Surrogate-model predictions

Within ML-predicted r²SCAN+rVV10, P63/mmc Er(10-10) on Pm-3m MgPd(110) is found to have an ideal work of separation (W_sep) of 2.47 J/m².

a Mg(0001)/NiTe2(0001) stack was studied in ML-predicted r²SCAN+rVV10, where its ideal work of separation (W_sep) equals 1.01 J/m².

Within ML-predicted r²SCAN+rVV10, a FeCo(110)/CuInSe2(110) stack (remark: this method failed a lab check: work of separation) is found to have an ideal work of separation (W_sep) of 1.88 J/m².

a NbIr3(111)/Pd5B2(100) stack was studied in ML-predicted r²SCAN+rVV10, where its ideal work of separation (W_sep) equals 4.34 J/m².

Within ML-predicted r²SCAN+rVV10, the Ag(001)/sinoite-type Si2N2O(010) interface (remark: this method failed its lab check) is found to have a separation work of 1.21 J/m².

Within ML-predicted r²SCAN+rVV10, a NbIr(101)/WSe2(0001) stack (remark: this method failed a lab check: work of separation) is found to have an ideal work of separation (W_sep) of 1.21 J/m².

Within ML-predicted r²SCAN+rVV10, a ScNbO4(010)/SrO2(001) stack is found to have an ideal work of separation (W_sep) of 1.02 J/m².

a Pd(100)/Co3O4(100) stack was studied in ML-predicted r²SCAN+rVV10 (remark: this method failed a lab check: work of separation), where its ideal work of separation (W_sep) equals 2.47 J/m².

Within ML-predicted r²SCAN+rVV10, a PdTe(10-10)/CsPbCl3(110) stack (remark: this method failed a lab check: work of separation) is found to have an ideal work of separation (W_sep) of 0.28 J/m².

an YF3(101)/CaZnF4(112) stack was studied in ML-predicted r²SCAN+rVV10, where its ideal work of separation (W_sep) equals 0.93 J/m².

a Ni3N(0001)/CaF2(111) stack was studied in ML-predicted r²SCAN+rVV10 (remark: this method failed a lab check: work of separation), where its ideal work of separation (W_sep) equals 0.61 J/m².

Within ML-predicted r²SCAN+rVV10, a Zr5Ge3(10-10)/Ti2AlC(0001) stack is found to have an ideal work of separation (W_sep) of 3.98 J/m².